Predictions of a model fitted to DFT for materials that may not exist (not first-principles results):

an ML model of the study of a defect (r2SCAN, against HSE06's band edges) predicts that H at an interstitial site in rhombohedral ordered In1.5Al0.5O3 (R-3) (remark: further charges may be stable) has a defect's formation energy in mid-gap, under the growth that favours it of 0.06 eV.
ML-r2SCAN with HSE06 band edges predicts that an O vacancy in monoclinic TmLuTa2O8 (C2) (defect formation energy minimized over growth conditions) (remark: further charges may be stable) has a formation energy with Fermi level in mid gap of -0.19 eV.